amorphous 43.3Ta$_2$O$_5$–33.1TiO$_2$–14.2Bi$_2$O$_3$–9.4HfO$_2$ (mol%) / ML-r2SCAN+rVV10 (remark: a learned potential made the glass) / mean bond length 2.04 Å
amorphous Si65Ca15B10Zn10 oxide / ML-r2SCAN+rVV10 (remark: a learned potential made the glass) / mean bond length 1.80 Å
amorphous 50.8B$_2$O$_3$–38.7SiO$_2$–10.5K$_2$O (mol%) / ML-r2SCAN+rVV10 (remark: a learned potential made the glass) / mean bond length 1.81 Å
a-Si$_{0.74}$Ba$_{0.23}$Al$_{0.03}$O$_{1.068}$N$_{0.458}$ / ML-r2SCAN+rVV10 (remark: a learned potential made the glass) / mean bond length 2.11 Å
amorphous 78.6SiO$_2$–15.6La$_2$O$_3$–5.8SrO (mol%) / ML-r2SCAN+rVV10 (remark: a learned potential made the glass) / mean bond length 2.03 Å
amorphous 67.7TeO$_2$–29.7MgO–2.6Nb$_2$O$_5$ (mol%) / ML-r2SCAN+rVV10 (remark: a learned potential made the glass) / mean bond length 1.98 Å
amorphous Al57Zr33Ta10 oxide / ML-r2SCAN+rVV10 (remark: a learned potential made the glass) / mean bond length 1.96 Å
a-C$_{59}$H$_{41}$ (1.679 g/cm3) / ML-r2SCAN+rVV10 (remark: a learned potential made the glass) / mean bond length 1.45 Å
a-Hf$_{0.75}$W$_{0.25}$O$_{1.838}$N$_{0.275}$ / ML-r2SCAN+rVV10 (remark: a learned potential made the glass) / mean bond length 2.07 Å
a-B$_{0.61}$Mg$_{0.15}$Ba$_{0.14}$Y$_{0.1}$O$_{0.65}$N$_{0.47}$ / ML-r2SCAN+rVV10 (remark: a learned potential made the glass) / mean bond length 2.05 Å
W$_{82}$Fe$_8$B$_7$Si$_3$ metallic glass / ML-r2SCAN meta-GGA (remark: a learned potential made the glass) / mean bond length 2.81 Å
Ti$_{34}$Ba$_{45}$Mg$_{14}$W$_7$ metallic glass / ML-r2SCAN meta-GGA (remark: a learned potential made the glass) / mean bond length 3.46 Å
amorphous 84BaO–16ZrO$_2$ (mol%) / ML-r2SCAN+rVV10 (remark: a learned potential made the glass) / mean bond length 2.60 Å
amorphous Fe55Ta28Al17 / ML-r2SCAN meta-GGA (remark: a learned potential made the glass) / mean bond length 2.71 Å
a-Ge$_7$Se$_{30}$Te$_{63}$ / ML-r2SCAN+rVV10 (remark: a learned potential made the glass) / mean bond length 2.66 Å
amorphous 41.6Al$_2$O$_3$–40HfO$_2$–18.4Y$_2$O$_3$ (mol%) / ML-r2SCAN+rVV10 (remark: a learned potential made the glass) / mean bond length 2.03 Å
a-Ge$_{35}$Se$_{31}$Te$_{34}$ / ML-r2SCAN+rVV10 (remark: a learned potential made the glass) / mean bond length 2.53 Å
a-Si$_{32}$Se$_{56}$Te$_{12}$ / ML-r2SCAN+rVV10 (remark: a learned potential made the glass) / mean bond length 2.33 Å
amorphous Ta67Hf33 oxynitride with 46% N / ML-r2SCAN+rVV10 (remark: a learned potential made the glass) / mean bond length 2.07 Å
a-As$_{40}$Sb$_{14}$Ga$_{46}$ / ML-r2SCAN+rVV10 (remark: a learned potential made the glass) / mean bond length 2.53 Å
a-Ge$_{40}$In$_9$Si$_{28}$S$_{23}$ / ML-r2SCAN+rVV10 (remark: a learned potential made the glass) / mean bond length 2.43 Å
amorphous 69ZnO–21GeO$_2$–10SnO$_2$ (mol%) / ML-r2SCAN+rVV10 (remark: a learned potential made the glass) / mean bond length 1.96 Å
amorphous Zn76Sn15W9 oxide / ML-r2SCAN+rVV10 (remark: a learned potential made the glass) / mean bond length 2.00 Å
Ta$_{37}$Ti$_{43}$Zr$_{20}$ metallic glass / ML-r2SCAN meta-GGA (remark: a learned potential made the glass) / mean bond length 2.99 Å
a-BO$_{0.191}$N$_{0.872}$ / ML-r2SCAN+rVV10 (remark: a learned potential made the glass) / mean bond length 1.51 Å
amorphous Ag20As22Se58 / ML-r2SCAN+rVV10 (remark: a learned potential made the glass) / mean bond length 2.58 Å
amorphous Zn60In29Zr11 oxide / ML-r2SCAN+rVV10 (remark: a learned potential made the glass) / mean bond length 2.06 Å
a-B$_{0.54}$Ba$_{0.27}$Al$_{0.19}$O$_{0.993}$N$_{0.248}$ / ML-r2SCAN+rVV10 (remark: a learned potential made the glass) / mean bond length 2.15 Å
a-C$_{36}$H$_{31}$N$_{15}$Si$_{18}$ (2.327 g/cm3) / ML-r2SCAN+rVV10 (remark: a learned potential made the glass) / mean bond length 1.70 Å
amorphous 51.2ZrO$_2$–19Ta$_2$O$_5$–29.8TiO$_2$ (mol%) / ML-r2SCAN+rVV10 (remark: a learned potential made the glass) / mean bond length 2.04 Å
amorphous Ag53P26Al21 oxide / ML-r2SCAN+rVV10 (remark: a learned potential made the glass) / mean bond length 2.13 Å
amorphous Ca89Hf11 oxide / ML-r2SCAN+rVV10 (remark: a learned potential made the glass) / mean bond length 2.39 Å